Approximate values from a learned model for materials that may not exist.

With ML-r²SCAN, we obtain for Co6FeIn5NiZn [Cmmm] a formation enthalpy of 0.06 eV atom⁻¹.
Calculations on BiMn2Te4Y [I-42m] with ML-r²SCAN yield a r2SCAN high-frequency relative permittivity of 10.9.
With ML-r²SCAN+rVV10, we obtain for calcium oxide (100)/scandium trialuminide (110) (remark: this method failed a lab check) a separation work of 1.23 J m-2.
Calculations on the (001) facet of O6RhSr2Ta [I4/m] with ML-r²SCAN+rVV10 yield an E_surf of 1.74 J m-2.
With ML-HSEsol, we obtain for AgAlTeS [I212121] (remark: without LO-TO splitting) a highest-frequency Γ mode without LO–TO splitting of 421 1/cm.
Calculations on a single copper impurity atom in alpha-tungsten with ML-r²SCAN yield a dissolution energy from the elemental solute of 1.63 eV.
With ML-HSE06 on a learned potential's paths, we obtain for bromine vacancy (V(Br)) diffusion in AsBr5Ca4 [Cmmm] (ion charge: -1, path: the easiest) a diffusion barrier of 0.88 eV.
With ML-r²SCAN+rVV10, we obtain for glassy Zr16Te84 (remark: a learned potential made the glass) an E_form of -0.17 eV atom⁻¹.
Calculations on the Pd host with W solute at T = 900 K with ML-r²SCAN yield a Gibbs energy of GB segregation of -0.14 eV.
Calculations on the β-Al0.75In0.25GaO3–β-Al0.75Ga1.25O3 heterointerface grown on β-Al0.25Ga1.75O3(010) with an ML model of a dielectric-dependent hybrid+SOC (remark: this method failed a lab check) yield a valence band offset (β-Al0.75In0.25GaO3 relative to β-Al0.75Ga1.25O3) of 0.00 eV.
Calculations on the (210) facet of BClN2Sr2 [Pnma] with ML-r²SCAN+D4 yield a VBM depth below vacuum of 4.03 eV.
Calculations on amorphous Sb14Se54Te32 with ML-r²SCAN+D3 (remark: a learned potential made the glass) yield an E_form of 0.02 eV atom⁻¹.
With ML-r²SCAN, we obtain for Dy2Tc2O7 [Fd-3m] (remark: 4f levels left out) an estimated E_g of 1.48 eV.
With ML-r²SCAN+U, we obtain for Mg30NiO32V [P1] an electron effective mass m* of 28 m_e.
With ML-r²SCAN, we obtain for the (0001) facet of InN3Ti4 [P63/mmc] a r²SCAN adsorption energy of CH3 of -0.70 eV.
With ML-r²SCAN, we obtain for the (100) facet of BiCu2Te3 [P21] an E_surf of 0.23 J m-2.
Calculations on glassy 56.5SiO2–17.6Y2O3–21.2SrO–4.7TiO2 (mol%) with ML-HSE06 (remark: a learned potential made the glass) yield an estimated bandgap with tail states of 5.01 eV.
With ML-r²SCAN+rVV10 with HSE06 band edges, we obtain for Fm-3m Ca(100) on P42/mnm SnO2(101) (remark: this method failed a lab check) a barrier height Φ_Bn of -0.57 eV.
Calculations on magnesium titanate (10-14)/bcc tungsten(111), coincidence cell 4 with ML-r²SCAN+rVV10 (remark: this method failed a lab check) yield a separation work of 2.04 J m-2.
With ML-r²SCAN+rVV10, we obtain for glassy 47.7La2O3–31.8MgO–16.7HfO2–3.8B2O3 (mol%) (remark: a learned potential made the glass) a ρ of 6.10 g cm⁻³.
With ML-DD-RSH-CAM, we obtain for V(H) in H5C8Xe3N7 [P-1] (remark: further charges may be stable) a (0/−1) thermodynamic transition level above the valence band edge of 3.63 eV.
With ML-r²SCAN, we obtain for AuSY3 [Cmcm] an electron-phonon resistivity at 300 K of 85 micro-ohm cm.
Calculations on AgAs2Ga3S2 [P-4m2] with ML-r²SCAN+rVV10, without spin-orbit coupling, over all directions yield an electron effective mass m* of 0.099 m_e.
Calculations on the (301) facet of CdHg3Te4 [I-42m] with ML-r²SCAN yield a VBM depth below vacuum of 5.23 eV.
Calculations on SiV on an alumina substrate with ML-r²SCAN (remark: a learned potential made the glass; this method failed a lab check) yield an effective work function of 4.20 eV.
Calculations on rhodium ditelluride on Cd2SeTe(110) with ML-r²SCAN with HSE06 band edges (remark: this method failed a lab check) yield a barrier height Φ_Bn of 0.33 eV.
With ML-r²SCAN+rVV10, we obtain for AgCu2STe [P21/m] an elastic shear modulus of 15.4 GPa.
Calculations on the (110) facet of Al2SeSn [I-42d] with an ML model of the study of adsorption in HSE06+D4 (starting from r²SCAN+rVV10's structures) yield a HSE06-D4 E_ad of O of -1.15 eV.
With ML-r²SCAN, we obtain for amorphous SiO2/HfO2 with an oxide layer of 75% Ba and 25% U (remark: a learned potential made the glass; this method failed a lab check; the HfO2 is largely crystalline) a shift in threshold voltage of -0.906 V.
With ML-r²SCAN+rVV10, we obtain for the (111) facet of CuInS4Si [Cmcm] a VBM depth below vacuum of 5.63 eV.
With ML-HSE06+SOC, we obtain for the In0.3125Ga0.6875As0.75Sb0.25–In0.625Al0.375P heterointerface grown on InP(001) (remark: this method failed a lab check) a valence band offset (In0.3125Ga0.6875As0.75Sb0.25 relative to In0.625Al0.375P) of 0.77 eV.
Calculations on the Al0.9375Ga0.0625Sb–Hg0.375Zn0.625Se0.6875Te0.3125 heterointerface grown on ZnTe(001) with ML-HSE06+SOC (remark: this method failed a lab check) yield a conduction band offset (Hg0.375Zn0.625Se0.6875Te0.3125 relative to Al0.9375Ga0.0625Sb) of -1.12 eV.